Every entry in this file is a machine-learned estimate of what the listed functional would return, not a calculated or measured result. Some random noise has been added.

Within the surrogate HSE06 approximation, the pairing energy (isolated neutral defects minus neutral pair, positive if bound) for rock-salt MgO with the Zr-on-Mg substitution sitting right next to Ba occupying one Mg site takes the value 0.6 eV.
The surrogate HSE06 result for the complex binding energy (sum of the two neutral formation energies minus that of the neutral pair) of the As-on-S substitution immediately neighbouring an extra Na atom on the monolayer in monolayer MoS2 is 2.1 eV.
Surrogate r2SCAN interfacial work of separation for the In(101)/TiSi(210) (FeB structure) junction incorporating C at 4.8 atoms per nm² (remark: not checked against measurements): 1.06 J/m².
The entry for SiGe, ordered as zinc blende (the real alloy is random) with a single Zn interstitial sitting right next to the Ag_i defect records the surrogate HSE06 binding energy (cost of moving the two defects far apart, all species neutral) as about 0.6 eV.
